A fitted model's guesses for possibly hypothetical materials:

When Pm-3m ScRh3(100) on P-4m2 AlGaAs2(100) [zincblende (110)], fit 3 is calculated with ML-r²SCAN+rVV10 (remark: this method failed a lab check), the interface separation energy is 3.3 J/m2.
We ran ML-r²SCAN on dimagnesium germanide (Mg2Ge) (Fm-3m) (temp. 300 K) and found that its isotopically pure κph is 11 W/(m·K).
When a film of NaBr(100) (Fm-3m) on CeO2(110) (Fm-3m) is calculated with ML-r²SCAN+rVV10 with HSE06 band edges, the valence band discontinuity ΔEv (positive if higher in NaBr) is 0.4 eV.
We ran ML-r²SCAN on BaCaSn (Pnma) and found that its high-frequency relative permittivity is 14.
We ran ML-r²SCAN on the (100) surface of Ta2Ti5Nb10SiSn6 (P42/mcm) and found that its work function is 4.1 eV.
We ran ML-r²SCAN on a crystalline Ca3AlC4 gate electrode on a-Al2O3, interfacial oxygen 7 nm⁻² (remark: a learned potential made the glass; this method failed a lab check) and found that its effective metal work function is 3.6 eV.
When the junction between β-Al0.25In0.25Ga1.5O3 and β-Al0.75In0.5Ga0.75O3, pseudomorphic on β-In0.5Ga1.5O3(010) is calculated with an ML model of a dielectric-dependent hybrid + SOC (remark: this method failed a lab check), the conduction band discontinuity ΔEc (positive if higher in β-Al0.75In0.5Ga0.75O3) is 0.1 eV.
When crystalline IrMo on amorphous Al2O3 is calculated with ML-r²SCAN (remark: a learned potential made the glass; this method failed a lab check), the effective metal work function is 4.8 eV.
When Sr3Li2GeSe4S6 (Pmn21) is calculated with ML-r²SCAN, the electron band mass is 0.7 mₑ.
We ran ML-r²SCAN on K2Pt(CN)4 (Pccn) and found that its effective hole mass is 1.5 mₑ.
We ran ML-r²SCAN on Er6Ni2Sn (Immm) (remark: 4f levels left out) and found that its predicted VBM–CBM gap is 0.0 eV.
We ran ML-r²SCAN+rVV10 on Ag3AlP2 (Cmce) and found that its effective hole mass is 0.5 mₑ.
When YbCoC2 (331) (P-43m) is calculated with ML-r²SCAN, the work function is 3.1 eV.
When RaLuLaSn2Se (001) (Pmmn) is calculated with ML-LDA, the work function is 1.6 eV.
We ran ML-r²SCAN on a ScGa2/6H-SiC(000-1) Schottky contact and found that its interfacial energy σ is 1.5 J/m2.
We ran ML-r²SCAN+rVV10 with HSE06 band edges on a WTe2(001) (Pmn21)/SiC2N4(111) (Pn-3m) stack (remark: this method failed a lab check) and found that its Schottky barrier to the conduction band is 3.7 eV.
We ran ML-r²SCAN with HSE06 band edges on a Mn5Si3/GaN(000-1) Schottky contact (remark: this method failed a lab check) and found that its Schottky barrier to the conduction band is 0.5 eV.
When an YRh/Si(001) Schottky contact is calculated with ML-r²SCAN with HSE06 band edges (remark: this method failed a lab check), the Schottky barrier to the conduction band is 0.3 eV.
When Th3Se4 (332) (I-43d) is calculated with ML-r²SCAN, the surface energy σ is 0.8 J/m2.
We ran ML-r²SCAN on AgPd5Al4 (Immm) and found that its predicted VBM–CBM gap is 0.0 eV.
We ran ML-r²SCAN+rVV10 with HSE06 band edges on monolayer SnS on Mo(100) (remark: this method failed a lab check) and found that its Schottky barrier to the conduction band is 0.8 eV.
We ran ML-HSE on the (131) surface of HfZrO4 (Cmmm) (from the bulk band edges) and found that its ionization potential (IP) is 8.2 eV.
We ran ML-r²SCAN+rVV10 on glassy Hf-S-Se-P (16 at.% S, 14 at.% Se and 10 at.% P, balance Hf) (remark: a learned potential made the glass) and found that its modulus of elasticity is 117 GPa.
We ran ML-r²SCAN with HSE06 band edges on a ZrGa2/AlGaN2(0001) Schottky contact (remark: this method failed a lab check) and found that its Schottky barrier to the conduction band is 1.6 eV.